Estimates for ideal, clean interfaces

According to ML-predicted r²SCAN+rVV10, P63/mmc C(0001) on I4/mmm WSi2(101) has a work of separation W$_{sep}$ of 0.4 J m-2.
According to ML-predicted r²SCAN+rVV10, the tetragonal SrHCl(001)/orthorhombic AgCuS(010) interface has a work of separation W$_{sep}$ of 0.4 J m-2.
At the ML-predicted r²SCAN+rVV10 level, the tetragonal CoSn$_2$(110)/hexagonal Ti(10-11) interface shows a work of separation W$_{sep}$ of 3.4 J m-2.
At the ML-predicted r²SCAN+rVV10 level, the cubic NdCd(100)/tetragonal Hf$_2$Si(211) interface shows a work of separation W$_{sep}$ of 2.6 J m-2.